Surrogate-model predictions

surrogate r2SCAN+rVV10 predicts that ZnWO4(010) with a Zr9S2(001) overlayer (remark: this method failed a lab check: work of separation) has an interfacial work of separation of 2.6 J/m^2.

surrogate r2SCAN+rVV10 gives DyH2(111) with an Ir(110) overlayer an interfacial work of separation of 3.8 J/m^2.

surrogate r2SCAN+rVV10 predicts that NaCl(100) with a Hf3Ge2(111) overlayer (remark: this method failed a lab check: work of separation) has an interfacial work of separation of 0.5 J/m^2.

surrogate r2SCAN+rVV10 gives Nb5Ge3(110) with a PdTe(10-10) overlayer an interfacial work of separation of 2.8 J/m^2.

surrogate r2SCAN+rVV10 predicts that InN(0001)A with a CdBr2(0001) [4H polytype] overlayer has an interfacial work of separation of 0.7 J/m^2.

surrogate r2SCAN+rVV10 gives Cmcm ScGe2(010) on C2/c Ta2O5(110) (remark: this method failed a lab check: work of separation) an interfacial work of separation of 1.7 J/m^2.

surrogate r2SCAN+rVV10 predicts that P-43m Cu3VS4(100) on Fm-3m NaCl(100) has an interfacial work of separation of 0.6 J/m^2.

surrogate r2SCAN+rVV10 gives SrSb2O6(10-12) with a Rb3AuO(100) overlayer an interfacial work of separation of 1.2 J/m^2.